At the ML-r²SCAN level, the (121) facet of Be$_{6}$BC$_{2}$ in Immm, no. 71 shows an adsorption energy of F by r2SCAN of -2.18 eV.
According to ML-RPBE, the (100) surface of YCo2Si2 in I4/mmm has an adsorption energy of COOH by RPBE of -1.76 eV.
At the ML-RPBE level, the (102) surface of CrIn2 in Pnma shows an adsorption energy of CO by RPBE of -0.89 eV.
According to an ML model of the study of adsorption in HSE06 (starting from r2SCAN's structures), the (010) facet of MgTiO$_{3}$ in Cmme, no. 67 has an adsorption energy of OH by HSE06 of 1.90 eV.
At the ML-RPBE level, the (10$\bar{1}$0) facet of CdPtS$_{3}$ in R$\bar{3}$, no. 148 shows an adsorption energy of OH by RPBE of 0.66 eV.
According to an ML model of the study of adsorption in HSE06 (starting from r2SCAN's structures), the (001) facet of La$_{2}$BN$_{2}$ in I4/mmm, no. 139 has an adsorption energy of CO by HSE06 of -1.63 eV.
According to ML-r²SCAN, the (100) surface of Pb2InPaS6 in P21/c has an adsorption energy of Cl by r2SCAN of 0.08 eV.
According to ML-RPBE, the (010) facet of HfCrMn in Amm2, no. 38 has an adsorption energy of H by RPBE of -0.91 eV.
According to ML-r²SCAN, the (011) facet of Sr$_{2}$AlGe$_{3}$ in Fmmm, no. 69 has an adsorption energy of OH by r2SCAN of -1.57 eV.
According to ML-r²SCAN, the (131) facet of TaFeB$_{3}$ in Cmcm, no. 63 has an adsorption energy of Cl by r2SCAN of -1.53 eV.
At the ML-r²SCAN level, the (100) facet of Hf$_{6}$Mo$_{2}$PbO$_{6}$ in P$\bar{4}$3m, no. 215 shows an adsorption energy of H by r2SCAN of -0.83 eV.
According to an ML model of the study of adsorption in HSE06 (starting from r2SCAN+rVV10's structures), the (001) facet of Tm$_{2}$PdAs in P2$_{1}$/m, no. 11 has an adsorption energy of H by HSE06 of -0.67 eV.
At the ML-r²SCAN level, the (110) surface of SrZn4O6 in Cmcm shows an adsorption energy of NH3 by r2SCAN of -1.27 eV.
According to an ML model of the study of adsorption in HSE06+D4 (starting from r2SCAN's structures), the (100) facet of KPO$_{3}$NH$_{3}$ in P2$_{1}$/c, no. 14 has an adsorption energy of F by HSE06+D4 of 1.40 eV.
At the ML-RPBE level, the (321) facet of RuNi in Pm$\bar{3}$m, no. 221 shows an adsorption energy of H by RPBE of -0.44 eV.
At the ML-RPBE level, the (110) facet of BaSr$_{4}$Mg$_{5}$ in Imma, no. 74 shows an adsorption energy of CO by RPBE of -0.84 eV.